the (211) Ti4Bi2P surface (space group I4/mcm, no. 140) was studied in ML-DFT-PBEsol, where its work function equals 4.08 eV.